Estimates, from a fitted model

Columns: ML-estimated band-gap energy [eV]; ML-estimated total thermal conductivity [W/(cm K)]
RbCoCI3F | 2.43 0.008
La2Hf1.95Zr0.05O5Se2 | 2.45 0.028
Ge0.94Sn0.06O2 | 4.49 0.20
ordered Sr2GeAs0.5P2.5 | 1.33 0.015
GaP0.72Sb0.28 | 1.73 0.15
Cd0.2In0.8Sb0.94Te0.06 | 0.25 0.035
Ba3Tb3InAs6 | 0.80 0.011
K2Sb4O11 | 3.26 0.050
BiTe0.94S0.06IO3 | 2.42 0.008
GaAgSi3S8 | 3.28 0.011
MnGa2(SeN)2 [C2/m, #12] | 1.45 0.052
Ca0.91Sc0.09O | 6.36 0.08
Al4GeSe7 | 2.90 0.013
LaZnCrMo2O10 | 2.12 0.018
In2B3C0.05N4.95 | 2.94 0.13
CuAlP2Se6 | 2.13 0.021
Sn0.9Cu0.1O2 | 3.48 0.20
ErCsTe2 [R-3m, #166] | 2.42 0.012
BiSb2AgS7 | 1.22 0.0078
Cd0.3Mg0.7Se2 | 2.11 0.017
La3Sb3Ni2O14 | 3.17 0.029
Bi2Te0.02Se2.98 | 0.33 0.012
Sm2Zn2Cd6S5Cl12 | 3.25 0.0060
CdAg2SnS4 | 1.82 0.010
ZnAgAsS4 | 2.11 0.009
Nd1.5La0.5SnS5 | 1.48 0.010
Tb6Ti6Al2FeO25 | 2.19 0.020
WS0.76Se1.24 | 1.80 0.36
Na12HoHg3Ge6S19 | 2.79 0.0066
Cd0.95Sr0.05Se [P63mc, #186] | 1.88 0.031
AgFe(WO4)2 [P2/c, #13] | 2.20 0.021
CaFe(SeS3)2 | 1.47 0.014